compound & symmetry & case & theory & remark & result \\
\hline
Cu$_{2}$Pt$_{3}$O$_{8}$ & C2/m & (110) facet, from the bulk band edges & ML-DFT-HSE06 & - & ionization potential (IP) 7.18 eV \\
Cs$_{2}$S (001) with a RuAl (110) overlayer & - & - & ML-r2SCAN+rVV10 with HSE06 band edges & this method failed a lab check & electron injection barrier 1.53 eV \\
In$_{0.6875}$Ga$_{0.3125}$As–In$_{0.375}$Al$_{0.125}$Ga$_{0.5}$As heterointerface, (001) orientation, at the in-plane lattice constant of InP & - & - & ML-HSE06 + SOC & this method failed a lab check & E$_{v}$(In$_{0.6875}$Ga$_{0.3125}$As) - E$_{v}$(In$_{0.375}$Al$_{0.125}$Ga$_{0.5}$As) 0.07 eV \\
ZnGa2SiN4 & Pc & - & ML-DFT-r2SCAN & - & high-frequency dielectric constant 5.06 \\
crystalline NbZrN2 on amorphous SiO2 & - & - & ML-DFT-r2SCAN & a learned potential made the glass & unrelaxed interfacial separation energy per unit area 0.79 J/m2 \\
Ir$_{4}$Pd$_{5}$ & I4/mmm & (301) facet & ML-DFT-r2SCAN & - & *OOH adsorption energy ΔE from r2SCAN 3.39 eV \\
monolayer BiOCl contacted by PtTe & - & - & ML-r2SCAN+rVV10 & - & unrelaxed separation energy per unit area 0.23 J/m2 \\
monolayer GaSe contacted by Ag (100) & - & - & ML-r2SCAN+rVV10 & - & unrelaxed separation energy per unit area 0.52 J/m2 \\
RhPdSb & P4/nmm & - & ML-DFT-r2SCAN & - & G 44.5 GPa \\
glassy 39.1Al$_{2}$O$_{3}$·34.5Ga$_{2}$O$_{3}$·18.2ZrO$_{2}$·8.2In$_{2}$O$_{3}$ & - & - & ML-r2SCAN+rVV10 & a learned potential made the glass & density ρ 4.56 g/cm³ \\
cubic GeTe (100)/MnPt (110) & - & - & ML-r2SCAN+rVV10 & this method failed a lab check & separation work 2.09 J/m2 \\
Re (0001) on a Ga$_{2}$O$_{3}$ (100) (β-gallia structure) substrate & - & - & ML-r2SCAN+rVV10 with HSE06 band edges & - & electron injection barrier 0.49 eV \\
HgZn$_{2}$Be$_{2}$S$_{5}$ & C2 & substitutional F impurity at the S site & an ML model of the study of a defect (r2SCAN+rVV10, against HSE06's band edges) & further charges may be stable & defect formation energy at mid-gap under the most favorable growth conditions 1.67 eV \\
Ta2C on Si(110) & - & - & ML-r2SCAN with HSE06 band edges & this method failed a lab check & electron injection barrier 0.33 eV \\
Cs$_{16}$Ag$_{7}$Ti$_{8}$GaCl$_{48}$ & Fm-3m & (100) facet & ML-DFT-r2SCAN & - & surface energy per unit area 0.18 J/m2 \\
glassy 71TeO$_{2}$·29Nb$_{2}$O$_{5}$ & - & - & ML-r2SCAN with HSE06's shift & a learned potential made the glass; this method failed a lab check & estimated Tauc optical gap 3.65 eV \\